formula  symmetry  system  functional  remark  result
Ba5Na4S  Immm  (010) surface  ML-DFT-r2SCAN  -  E_vac − E_F 2.3 eV
amorphous SiO2/HfO2 with a mixed-oxide dipole layer (50% Mg, 50% Pm)  -  -  ML-DFT-r2SCAN  a learned potential made the glass; this method failed a lab check; the HfO2 is largely crystalline  gate threshold voltage shift -0.46 V
NbZn3 contact on CdTe (001)  -  -  ML-r²SCAN with HSE06 band edges  this method failed a lab check  electron Schottky barrier 0.4 eV
SiGe (110)/RbAu (110)  -  -  ML-r²SCAN+rVV10 with HSE06 band edges  -  VBO (film relative to the substrate) 0.3 eV